Estimates for ideal, clean interfaces

Compound; Theory; Remark; Work of separation [J/m^2]
I4/m Ba2CaWO6(110) on Im-3 IrP3(100); estimated r2SCAN+rVV10; -; 1.4
Cs(110)/Sn(101); estimated r2SCAN+rVV10; -; 0.8
MnAl(001)/FeS2(100); estimated r2SCAN+rVV10; this method failed a lab check: work of separation; 2.7
MnPt(110)/CoSi2(111); estimated r2SCAN+rVV10; -; 3.4